According to ML-r2SCAN meta-GGA, SiInSn (Pnma) has a ratio of absorption cross-section to particle volume for a small sphere suspended in water at wavelengths of 700 to 1350 nm of 2.4 μm²/μm³.
According to ML-r2SCAN meta-GGA, Mg$_5$CoIn$_2$ intermetallic (I4/mmm) has a ratio of absorption cross-section to particle volume for a small sphere suspended in water at wavelengths of 700 to 1350 nm of 2.9 μm²/μm³.
According to ML-r2SCAN meta-GGA, Hf3Pd2Fe (Cmmm) has a ratio of absorption cross-section to particle volume for a small sphere suspended in water at wavelengths of 700 to 1350 nm of 6.4 μm²/μm³.
At the ML-r2SCAN meta-GGA level, TiRhGe (P-62m) shows a ratio of absorption cross-section to particle volume for a small sphere suspended in water at wavelengths of 700 to 1350 nm of 4.0 μm²/μm³.
At the ML-r2SCAN meta-GGA level, the yttrium manganese silicide Y$_2$Mn$_3$Si$_5$ (Ibam) shows a ratio of absorption cross-section to particle volume for a small sphere suspended in water at wavelengths of 700 to 1350 nm of 5.2 μm²/μm³.
According to ML-r2SCAN meta-GGA, LaPt$_2$GaAl intermetallic (P4mm) has a ratio of absorption cross-section to particle volume for a small sphere suspended in water at wavelengths of 700 to 1350 nm of 4.9 μm²/μm³.
At the ML-r2SCAN meta-GGA level, Ti$_3$Ni$_2$ intermetallic (P4/mmm) shows a ratio of absorption cross-section to particle volume for a small sphere suspended in water at wavelengths of 700 to 1350 nm of 5.6 μm²/μm³.
According to ML-r2SCAN meta-GGA, AgIn$_7$ intermetallic (Fmmm) has a ratio of absorption cross-section to particle volume for a small sphere suspended in water at wavelengths of 700 to 1350 nm of 1.0 μm²/μm³.
At the ML-r2SCAN meta-GGA level, Ca$_7$LuPd$_8$ intermetallic (Pm$\bar{3}$m) shows a ratio of absorption cross-section to particle volume for a small sphere suspended in water at wavelengths of 700 to 1350 nm of 3.8 μm²/μm³.
According to ML-r2SCAN+rVV10, Ni$_2$Pd$_3$S$_5$N$_{10}$ (Imm2) has a ratio of absorption cross-section to particle volume for a small sphere suspended in water at wavelengths of 700 to 1350 nm of 6.2 μm²/μm³.
At the ML-r2SCAN meta-GGA level, HfTi$_7$NbSi$_7$Ni$_{16}$ (Amm2) shows a ratio of absorption cross-section to particle volume for a small sphere suspended in water at wavelengths of 700 to 1350 nm of 3.8 μm²/μm³.
According to ML-r2SCAN+rVV10, Ca$_8$Pd$_3$Ga intermetallic (R$\bar{3}$m) has a ratio of absorption cross-section to particle volume for a small sphere suspended in water at wavelengths of 700 to 1350 nm of 6.1 μm²/μm³.
At the ML-r2SCAN meta-GGA level, Al12Cu4GePd6 (P21/m) shows a ratio of absorption cross-section to particle volume for a small sphere suspended in water at wavelengths of 700 to 1350 nm of 4.8 μm²/μm³.
At the ML-r2SCAN meta-GGA level, Ru3Si (P2/m) shows a ratio of absorption cross-section to particle volume for a small sphere suspended in water at wavelengths of 700 to 1350 nm of 3.0 μm²/μm³.
At the ML-r2SCAN meta-GGA level, the molybdenum boride Mo$_7$B$_2$ (Pmmm) shows a ratio of absorption cross-section to particle volume for a small sphere suspended in water at wavelengths of 700 to 1350 nm of 3.3 μm²/μm³.
At the ML-r2SCAN meta-GGA level, the lanthanum cobalt ruthenium arsenide LaCoRuAs$_2$ (I$\bar{4}$m2) shows a ratio of absorption cross-section to particle volume for a small sphere suspended in water at wavelengths of 700 to 1350 nm of 6.3 μm²/μm³.
According to ML-r2SCAN+rVV10, the lanthanum ruthenium antimonide LaRuSb$_2$ (P4/nmm) has a ratio of absorption cross-section to particle volume for a small sphere suspended in water at wavelengths of 700 to 1350 nm of 5.7 μm²/μm³.
According to ML-r2SCAN meta-GGA, Ir$_5$Cd$_3$ intermetallic (Cmmm) has a ratio of absorption cross-section to particle volume for a small sphere suspended in water at wavelengths of 700 to 1350 nm of 3.1 μm²/μm³.
At the ML-r2SCAN+rVV10 level, the strontium yttrium zirconium arsenide Sr$_3$Y$_2$ZrAs$_6$ (C2/m) shows a ratio of absorption cross-section to particle volume for a small sphere suspended in water at wavelengths of 700 to 1350 nm of 10 μm²/μm³.
At the ML-r2SCAN meta-GGA level, PuZn3Ni2 (P6/mmm) shows a ratio of absorption cross-section to particle volume for a small sphere suspended in water at wavelengths of 700 to 1350 nm of 5.0 μm²/μm³.
According to ML-r2SCAN meta-GGA, the manganese antimonide Mn$_2$Sb (Fd$\bar{3}$m) has a ratio of absorption cross-section to particle volume for a small sphere suspended in water at wavelengths of 700 to 1350 nm of 4.9 μm²/μm³.
At the ML-r2SCAN meta-GGA level, MgHfPt$_2$ intermetallic (P4/mmm) shows a ratio of absorption cross-section to particle volume for a small sphere suspended in water at wavelengths of 700 to 1350 nm of 4.7 μm²/μm³.
At the ML-r2SCAN meta-GGA level, SrCa2La2Ga3Cu2 (P3m1) shows a ratio of absorption cross-section to particle volume for a small sphere suspended in water at wavelengths of 700 to 1350 nm of 5.7 μm²/μm³.
At the ML-r2SCAN meta-GGA level, Y$_3$ZnIr$_2$ intermetallic (P$\bar{3}$m1) shows a ratio of absorption cross-section to particle volume for a small sphere suspended in water at wavelengths of 700 to 1350 nm of 6.3 μm²/μm³.
According to ML-r2SCAN meta-GGA, the zirconium magnesium aluminum carbide Zr$_4$MgAlC$_2$ (P$\bar{6}$m2) has a ratio of absorption cross-section to particle volume for a small sphere suspended in water at wavelengths of 700 to 1350 nm of 7.3 μm²/μm³.
According to ML-r2SCAN+U, orthorhombic YNiO$_3$ perovskite has a ratio of absorption cross-section to particle volume for a small sphere suspended in water at wavelengths of 700 to 1350 nm of 15 μm²/μm³.
At the ML-r2SCAN meta-GGA level, Fe4ZnTiC2 (P-6m2) shows a ratio of absorption cross-section to particle volume for a small sphere suspended in water at wavelengths of 700 to 1350 nm of 4.8 μm²/μm³.
At the ML-r2SCAN+rVV10 level, Ti$_3$InBi$_5$ intermetallic (P6/mmm) shows a ratio of absorption cross-section to particle volume for a small sphere suspended in water at wavelengths of 700 to 1350 nm of 4.5 μm²/μm³.
According to ML-r2SCAN meta-GGA, the vanadium nitride V$_2$N (Pbcn) has a ratio of absorption cross-section to particle volume for a small sphere suspended in water at wavelengths of 700 to 1350 nm of 3.9 μm²/μm³.
At the ML-r2SCAN meta-GGA level, the nickel arsenide NiAs$_3$ (Im$\bar{3}$) shows a ratio of absorption cross-section to particle volume for a small sphere suspended in water at wavelengths of 700 to 1350 nm of 4.9 μm²/μm³.
At the ML-r2SCAN meta-GGA level, Ti$_4$Au$_2$Mg$_5$ intermetallic (P2/m) shows a ratio of absorption cross-section to particle volume for a small sphere suspended in water at wavelengths of 700 to 1350 nm of 4.4 μm²/μm³.
According to ML-r2SCAN meta-GGA, SrPdAgGe2 (P4/nmm) has a ratio of absorption cross-section to particle volume for a small sphere suspended in water at wavelengths of 700 to 1350 nm of 4.9 μm²/μm³.